# Approximate values from a learned model for real and hypothetical materials (not simulated directly)

| crystal | space group | system | method | remark | defect formation energy at mid-gap [eV] |
|---|---|---|---|---|---|
| Nb3BiTe4S16 | C2 | interstitial Cu, in the growth that favours it most | ML-r²SCAN with HSE06 band edges | further charges may be stable | 0.3 |
| orthorhombic RhGeTe | Pbca, no. 61 | substitutional H impurity at the Te site, optimal growth conditions for forming the defect | ML-r²SCAN with HSE06 band edges | further charges may be stable | 2.3 |